Machine-learning estimates, not calculations

At the ML-r2SCAN+rVV10 level, I4/mcm Mo2B(001) on I41/amd BaCu2O2(001) (remark: this method failed a lab check: work of separation) shows an interfacial work of separation of 2.3 J/m2. According to ML-r2SCAN+rVV10, BaZrO3(100)/Sr2In2O5(100) has an interfacial work of separation of 1.8 J/m2. At the ML-r2SCAN+rVV10 level, NiB(010)/HoTl(100) shows an interfacial work of separation of 3.2 J/m2. According to ML-r2SCAN+rVV10, Ti2GaC(0001)/NaScO2(0001) (remark: this method failed a lab check: work of separation) has an interfacial work of separation of 0.7 J/m2. At the ML-r2SCAN+rVV10 level, Y2GeO5(20-1)/Ca2ZnN2(110) shows an interfacial work of separation of 1.3 J/m2. At the ML-r2SCAN+rVV10 level, Sn(100)/HfB2(0001) shows an interfacial work of separation of 3.2 J/m2. At the ML-r2SCAN+rVV10 level, InP(110)/SrBiO3(10-1) shows an interfacial work of separation of 1.9 J/m2. According to ML-r2SCAN+rVV10, TmIn3(111)/K3P(10-10) (remark: this method failed a lab check: work of separation) has an interfacial work of separation of 0.7 J/m2.